formula	space group	functional	remark	r²SCAN energy gap with spin-orbit interaction [eV]
MnCsSbO4	P-1	ML-r2SCAN+SOC	-	1.89
Sc2YRb3Te6	C2/m	ML-r2SCAN+SOC	-	1.06
AgScBaO3	P21/m	ML-r2SCAN+SOC	-	2.43
RhSrF5	P21/c	ML-r2SCAN+SOC	-	1.66
InMg2PN4	Pmn21	ML-r2SCAN+SOC	-	2.32
ordered Ti2Se0.25S0.75N2	P1	ML-r2SCAN+SOC	-	0.30
Ca4Ni2Sn4Pb2Se15	P212121	ML-r2SCAN+SOC	-	0.60
W3SnRb2O12	C2	ML-r2SCAN+SOC	-	3.42
Mg2TeOs2O11	P21/c	ML-r2SCAN+SOC	-	0.41
MgYLiF6	P312	ML-r2SCAN+SOC	-	8.31
Al3Zr2NdCa3BaO14	P21	ML-r2SCAN+SOC	4f levels left out	4.78
BaCaAlGaTe5	Cmc21	ML-r2SCAN+SOC	-	0.86
C4H10SeSi	P21/c	ML-r2SCAN+SOC	-	4.48
Ru3NiCr2Na15O19	Pa-3	ML-r2SCAN+SOC	-	0.60
Te4Mo2Se3	P21/c	ML-r2SCAN+SOC	-	0.55
TaK3O2S2	Fmm2	ML-r2SCAN+SOC	-	3.70
Sn3In3Ta2Br4F13	P-1	ML-r2SCAN+SOC	-	2.36
TeP2	P1	ML-r2SCAN+SOC	-	0.63
AgCsSe4	P212121	ML-r2SCAN+SOC	-	1.41
Ca4SrBaF12	C2/m	ML-r2SCAN+SOC	-	7.48
Ga2Ba5Sb6	Pbam	ML-r2SCAN+SOC	-	0.10
ordered K0.5Li0.5ZnCl3	C2/c	ML-r2SCAN+SOC	-	4.83
KCdSc2F9	C2221	ML-r2SCAN+SOC	-	6.35
Bi3GdSc4O12	Pm	ML-r2SCAN+SOC	-	2.92